Estimates from a network trained on simulations for possibly hypothetical materials (not simulated directly):

Calculations on an AgInSe2(110)/MgGeP2(001) stack with ML-r2SCAN+rVV10 yield a dipole-induced potential shift at the interface of 0.07 eV.
Calculations on C12H11ClO4Mo [Pnnm] with ML-r2SCAN+rVV10 yield a hole density-of-states effective mass of 10.1 m0.
Calculations on Sc5Cr4Ga5NiRu [P4/nmm, no. 129] with ML-r2SCAN yield a second-order elastic constant C12 of 63 GPa.
With ML-HSE06, we obtain for HfCO4 [P2_12_12, no. 18] a D_calc of 5.86 g/cm^3.
With ML-r2SCAN+rVV10, we obtain for a neutral Zn monovacancy in cesium zinc scandium sulfide CsZnScS3 [Cmcm, no. 63] a total magnetic moment change ΔM upon vacancy formation of 0.008 Bohr magnetons.
Calculations on the Fe-Pt compound FePt5 [P6/mmm, no. 191] with ML-r2SCAN yield a phonon contribution to the Helmholtz free energy (T = 50 K) of 23.4 meV/atom.
With ML-r2SCAN, we obtain for Pd5Pt2Au [I4/mcm] a spin-orbit-corrected cohesive energy E_coh of 4.34 eV/atom.
With ML-r2SCAN, we obtain for the hafnium zirconium manganese antimonide Hf3Zr3MnSb2 [P-62m, no. 189] a Debye temperature of 308 K.
With ML-r2SCAN+U+rVV10 shifted to the HSE06 gap, we obtain for the potassium indium neptunium bromide K2InNpBr6 [P2_1/c, no. 14] a Δn(589 nm) of 0.0176.
Calculations on Rb3AsTeS3 [Pnma, no. 62] (for T = 300 K) with ML-r2SCAN yield a wavenumber below which vibrational modes carry 50% of the heat current of 22.0 cm-1.
Calculations on ZnGeSO6 [P312, no. 149] with ML-r2SCAN yield a longitudinal piezoelectric g constant maximised over direction of 7 mV m/N.
Calculations on Mg4ZnCoNi3Rh5 [I-4m2, no. 119] with ML-r2SCAN yield a ratio of absorption cross-section to particle volume for a small sphere suspended in water at wavelengths of 400 to 700 nm of 16.8 μm²/μm³.
Calculations on the strontium calcium indium nitride Sr2CaInN [P4/mmm, no. 123] with ML-r2SCAN+rVV10 yield a spectral reflectance R(λ) at 450 nm of 32.1 %.
With ML-r2SCANh, we obtain for Cu16GeAl15Se16S16 [C2, no. 5] a predicted fundamental gap including spin–orbit effects of 1.42 eV.
With ML-r2SCAN shifted to the HSE06 gap, we obtain for the francium europium fluoride Fr2EuF5 [C2/m, no. 12] a constringence of 105.
Calculations on MgCdGe2As4 [Pcca, no. 54] with ML-r2SCAN yield a predicted band gap volume deformation potential of -5.15 eV.
With ML-r2SCAN+rVV10 with HSE06 band edges, we obtain for NaCl(100) on AgAlTe2(110) a conduction band offset of NaCl with respect to AgAlTe2 of 1.36 eV.
With ML-r2SCAN shifted to the HSE06 gap, we obtain for BaSc2CuO5 [R-3] a n⊥c (λ = 589 nm) of 2.10.
With ML-r2SCAN, we obtain for the Ta-W-Mn compound Ta4WMn5 [P4/mmm, no. 123] an absorptive part of the interband relative permittivity at 0.75 eV of 10.1.
Calculations on Sr2Mn(AsO4)2 [P2_1/c, no. 14] with ML-r2SCAN+U yield a predicted direct gap Eg^dir of 2.96 eV.
With ML-r2SCAN, we obtain for the Y-Co-Rh compound Y4CoRh [C2/c, no. 15] a DOS(EF) of 0.71 per eV per atom.
Calculations on SrPd4Pt [Cmmm] with ML-r2SCAN yield a mean imaginary part of the interband dielectric function from 800 to 2500 nm of 37.4.
Calculations on C9H8AgCl5O3S2 [P2_1, no. 4] with ML-r2SCAN+rVV10 shifted to the HSE06 gap yield a Δn(589 nm) of 0.147.
Calculations on Rb3TaTeS3 [P1, no. 1] with ML-r2SCAN+rVV10 yield a magnetic moment of 0.000 μB per atom.
With ML-r2SCAN, we obtain for CuBOS [Cc, no. 9] a largest thin-film piezoelectric coefficient e31,f of 0.57 C/m².
With ML-r2SCAN, we obtain for a (110)-oriented surface of rock-salt NaH a filled surface-state position with respect to the VB maximum of 0.345 eV.
Calculations on the interface of In0.75Ga0.25As0.5P0.5 with In0.8125Al0.125Ga0.0625As, strained to CdS0.1875Te0.8125 (001) with ML-HSE06+SOC yield a predicted band gap of In0.75Ga0.25As0.5P0.5 of 0.240 eV.
With ML-r2SCAN+U+rVV10, we obtain for TlMoH2Br8 [P-1, no. 2] a cell volume per atom of 28.3 Å³/atom.
With ML-r2SCAN, we obtain for the barium palladium manganese germanide Ba2Pd3MnGe4 [P-4m2, no. 115] a ratio of bulk modulus to shear modulus of 2.35.
With ML-r2SCAN, we obtain for the Co-Cu-Au compound CoCu12Au3 [P4/mmm, no. 123] a formation enthalpy with spin-orbit coupling of 0.00 eV/atom.
Calculations on MgVNi2AgF12 [P-31c, no. 163] (for T = 300 K) with ML-r2SCAN+U yield an anharmonic linewidth/frequency (heat-capacity-weighted, %) of 4.11.
With ML-r2SCAN+rVV10, we obtain for the cobalt mercury telluride CoHgTe2 [Aem2, no. 39] a phonon contribution to the Helmholtz free energy (T = 1000 K) of -535 meV/atom.